Estimated by a model fitted to DFT

ML-estimated r2SCAN+rVV10 predicts that I4/mmm Dy₂O₂Te (103) with a Fm3̄m Ca (110) overlayer (remark: this method failed a lab check: work of separation) has a work of separation of 1.41 J m-2.

ML-estimated r2SCAN+rVV10 gives Pnnm FeP₂ (001) with a Pnma YCrO₃ (001) overlayer a work of separation of 1.95 J m-2.